compound	space group	method	electron effective mass [electron masses]
KSrFe3I8Cl4	Cmcm	ML-r2SCAN+U+rVV10	13.0
Lu4C3	I-43d, #220	ML-DFT-r2SCAN	0.33
Na2GeIrO6	P21/c	ML-DFT-r2SCAN	1.49
Mg4Sb2O9	Pbcn, #60	ML-r2SCAN+U	0.38
V3TeCl6Br	P3m1, #156	ML-r2SCAN+rVV10	7.5
PuBr2Cl6	C2/c, #15	ML-r2SCAN+rVV10	24.0
trichlorosulfonium hexachloroantimonate (SbSCl9)	R-3m, #166	ML-r2SCAN+rVV10	1.69
Cd6Ga4Hg3O15	Imm2, #44	ML-r2SCAN, without spin-orbit coupling, over all directions	0.164
RbKSe5	Cm, #8	ML-r2SCAN+rVV10	0.44
BeGa2Te2	Pnna, #52	ML-r2SCAN+rVV10	0.34
K3Am(AsO4)2	P-3m1	ML-DFT-r2SCAN	14.6
NaSmSi2P4O16	P2_1/c, #14	ML-DFT-r2SCAN	0.57
Sr3Ca3Ti2O10	P2_1/m, #11	ML-DFT-r2SCAN	1.56
KRbZnBr4	P2_1/m, #11	ML-r2SCAN+U+rVV10	0.37
HfSiSe4	Cmc2_1, #36	ML-r2SCAN+rVV10	0.57
Sr2Mg7CrH21	Pmc21	ML-DFT-r2SCAN	1.80
Si8H8HgN4S2	Fdd2, #43	ML-r2SCAN+rVV10	1.10
CsEuCl3	Pm-3m	ML-r2SCAN+rVV10	0.42
Rb9Ba6TaSb2O18	P-1, #2	ML-DFT-r2SCAN	0.50
CaLu2O(BO3)2	Pnma	ML-r2SCAN+rVV10	0.59
Mn2Sn2O7	P1, #1	ML-r2SCAN+U	1.99
Sr3MnIr2Pb3S12	Pc, #7	ML-DFT-r2SCAN	3.1
Rb5Ag4I	P4/mmm, #123	ML-DFT-r2SCAN	0.35
AsH3F	Pnma	ML-r2SCAN+rVV10	0.82
Y3SBr7	P3m1, #156	ML-r2SCAN+rVV10	1.34
BaAlSiH	P3m1, #156	ML-DFT-r2SCAN	0.38
BaAg2SiSe4	I222, #23	ML-r2SCAN+rVV10	0.254
LiNa2Br3	Cmcm, #63	ML-r2SCAN+rVV10	0.36
Na6Mn2CdI8Br4	Cmmm	ML-r2SCAN+rVV10	0.68
AgSi2(PO4)3	R-3c, #167	ML-DFT-r2SCAN	0.56
Na6USn2Ge3S12	P-3, #147	ML-DFT-r2SCAN	12.4
C10H10N4S	I-42m, #121	ML-r2SCAN+rVV10	5.1